Ag(001) on BaWO4(001) (scheelite structure) / ML-r2SCAN+rVV10 with HSE06 band edges / ΦBn 1.9 eV